Rough figures, taken from calculations and perturbed at random.

If you need the partition energy in In0.5Al0.5P relative to In0.5Ga0.5P for an interstitial fluorine atom at the interface of In0.5Al0.5P grown on (001)-oriented In0.5Ga0.5P (1.55×10¹⁴ per cm²), approximate r²SCAN gives about -0.46 eV.
For a system consisting of Sb incorporated on Ge or Si sites at the boundary between the Si0.5Ge0.5 layer and the underlying Si(001) (1.69×10¹⁴ per cm²) (remark: the alloy is an ordered stand-in), the approximate r²SCAN ΔE for impurity transfer (bulk Si → bulk Si0.5Ge0.5) is about 0.11 eV.
Within approximate HSE06, the partition energy in In0.5Al0.5As relative to In0.5Ga0.5As for substitutional Zn on the Al, Ga or In site at the In0.5Al0.5As/In0.5Ga0.5As(001) heterointerface (1.44×10¹⁴ per cm²) comes to 0.2 eV.
Question: For the AlAs/GaAs(001) heterostructure with an interfacial As atom replaced by O (1.56×10¹⁴ per cm²) (remark: a nearly equal site gives another shift), what is the partition energy in AlAs relative to GaAs in approximate r²SCAN? Answer: -1.0 eV.
Turning to Mg in place of Al, Ga or In at the interface of In0.5Al0.5As on In0.5Ga0.5As(001) (1.44×10¹⁴ per cm²), the approximate r²SCAN partition energy in In0.5Al0.5As relative to In0.5Ga0.5As amounts to 0.3 eV.
When N incorporated on Ge or Si sites at the boundary between the Si0.75Ge0.25 layer and the underlying Si(110) (1.19×10¹⁴ per cm²) (remark: another sort of site lies lower; the alloy is an ordered stand-in) is treated with approximate r²SCAN, the ΔE for impurity transfer (bulk Si → bulk Si0.75Ge0.25) is about -0.13 eV.
Result for the N-on-As or N-on-P substitutional defect at the interface of In0.5Ga0.5P on (001) GaAs (1.56×10¹⁴ per cm²), approximate HSE06 level, partition energy in In0.5Ga0.5P relative to GaAs: -0.2 eV.
Turning to the Si-on-Al or Si-on-Ga substitutional defect at the interface of Al0.25Ga0.75As on (001) GaAs (1.56×10¹⁴ per cm²), the approximate r²SCAN partition energy in Al0.25Ga0.75As relative to GaAs amounts to -0.04 eV.
Q: What is the approximate r²SCAN ΔE for impurity transfer (bulk Ge → bulk Si0.5Ge0.5) for lead replacing germanium or silicon at the interface of Si0.5Ge0.5 grown on (001)-oriented germanium (1.55×10¹⁴ per cm²) (remark: the alloy is an ordered stand-in)? A: -0.03 eV.
Next is Cd in place of Ga or In at the interface of In0.25Ga0.75N on GaN(0001) (2.85×10¹⁴ per cm²) (remark: a nearly equal site gives another shift), where approximate HSE06 puts the partition energy in In0.25Ga0.75N relative to GaN at -0.25 eV.
Within the approximate r²SCAN approximation, the partition energy in Al0.5Ga0.5As relative to GaAs for the Al0.5Ga0.5As/GaAs(001) heterostructure with an interfacial As atom replaced by P (1.56×10¹⁴ per cm²) takes the value -0.1 eV.
